Calculated results with some random noise added

| Formula | Space group | System | Method | Remark | Result |
|---|---|---|---|---|---|
| c-In2O3 | - | C_O substitutional defect next to the O vacancy | approximate HSE06 | the host may rearrange around C_O–v_O(+4) | ε(+4/0) referenced to the valence band edge 2.18 eV |
| wurtzite AlN | P63mc | nearest-neighbour configuration of a single Hf atom replacing Al and substitutional Li on the Al site | approximate HSE06 | at or just beyond a band edge in HSE06 | transition level above valence band (-1/-2) 5.86 eV |
| 4H-SiC | - | magnesium on the silicon site paired with a vacancy on the silicon site | approximate HSE06 | Mg_Si–v_Si(-1) can rearrange into a lower defect; the host may rearrange around Mg_Si–v_Si(-1); Mg_Si–v_Si(-2) can rearrange into a lower defect; Mg_Si–v_Si can rearrange into a lower defect | (-1/-2) level measured from the valence band maximum 2.15 eV |
| beta-Ga2O3 | - | N_O-V_Ga complex | approximate HSE06 | N_O–v_Ga can rearrange into a lower defect | +4/+3 charge-state transition energy above the VBM 1.62 eV |